Machine-learning estimates, not calculations

ML-estimated r2SCAN+rVV10 run on Ti2GaC(0001)/YIr2(110) finished: work of separation per unit area = 4.92 J/m^2
ML-estimated r2SCAN+rVV10 run on YSi(111)/CdF2(110) (remark: this method failed a lab check: work of separation) finished: work of separation per unit area = 2.1 J/m^2
ML-estimated r2SCAN+rVV10 run on MgAl2O4(100)/BiOI(001) finished: work of separation per unit area = 0.35 J/m^2
ML-estimated r2SCAN+rVV10 run on Ni(110)/Mo2C(010) finished: work of separation per unit area = 4.25 J/m^2
ML-estimated r2SCAN+rVV10 run on V2AlC(0001)/AgAlTe2(110) (remark: this method failed a lab check: work of separation) finished: work of separation per unit area = 2.44 J/m^2
ML-estimated r2SCAN+rVV10 run on P-3m1 ZrSe2(0001) on Fm-3m Rb2O(100) finished: work of separation per unit area = 0.49 J/m^2
ML-estimated r2SCAN+rVV10 run on P213 CoSi(111) on Fd-3m ZrMo2(111) finished: work of separation per unit area = 4.78 J/m^2
ML-estimated r2SCAN+rVV10 run on Fd-3m LaRu2(100) on F-43m AlAs(100) (remark: this method failed a lab check: work of separation) finished: work of separation per unit area = 3.13 J/m^2
ML-estimated r2SCAN+rVV10 run on YAlO3(100)/K2S3(100) finished: work of separation per unit area = 0.91 J/m^2
ML-estimated r2SCAN+rVV10 run on sinoite-type Si2N2O(010)/Ni(111) interface (remark: this method failed its lab check) finished: interface separation energy = 2.46 J/m^2
ML-estimated r2SCAN+rVV10 run on Cmcm HfGe2(001) on P-421c Pd4S(100) finished: work of separation per unit area = 3.62 J/m^2
ML-estimated r2SCAN+rVV10 run on Sb2Te2Se(0001)/Bi2Te2S(0001) finished: work of separation per unit area = 0.32 J/m^2
ML-estimated r2SCAN+rVV10 run on NbB(001)/Na2Te(110) (remark: this method failed a lab check: work of separation) finished: work of separation per unit area = 0.99 J/m^2
ML-estimated r2SCAN+rVV10 run on VTc(110)/Au(111) finished: work of separation per unit area = 3.42 J/m^2
ML-estimated r2SCAN+rVV10 run on SrMg(100)/TiW(100) [bcc (100)] finished: work of separation per unit area = 2.19 J/m^2
ML-estimated r2SCAN+rVV10 run on Ni2Ge(001)/TeO3(01-12) (remark: this method failed a lab check: work of separation) finished: work of separation per unit area = 3.35 J/m^2
ML-estimated r2SCAN+rVV10 run on Pnma ZrGe(001) on P-3m1 PdTe2(0001) finished: work of separation per unit area = 1.7 J/m^2
ML-estimated r2SCAN+rVV10 run on scheelite-type BaWO4(001)/Na(110) interface (remark: this method failed a lab check: a work of adhesion's change between two substrates) finished: interface separation energy = 0.47 J/m^2
ML-estimated r2SCAN+rVV10 run on LaTaO4(100)/RbLaO2(10-14) finished: work of separation per unit area = 1.12 J/m^2
ML-estimated r2SCAN+rVV10 run on P63/mmc AgCoO2(0001) on R-3 CaPdF6(01-12) finished: work of separation per unit area = 1.42 J/m^2
ML-estimated r2SCAN+rVV10 run on P63/mcm Sc5Si3(0001) on I4/m Ga2Te5(100) (remark: this method failed a lab check: work of separation) finished: work of separation per unit area = 2.35 J/m^2
ML-estimated r2SCAN+rVV10 run on NiMnSb(110)/BiInO3(100) (remark: this method failed a lab check: work of separation) finished: work of separation per unit area = 2 J/m^2
ML-estimated r2SCAN+rVV10 run on Ba2Nb5O9(001)/NiB(010) finished: work of separation per unit area = 1.9 J/m^2
ML-estimated r2SCAN+rVV10 run on Ru(10-10)/Sr(0001) finished: work of separation per unit area = 2.73 J/m^2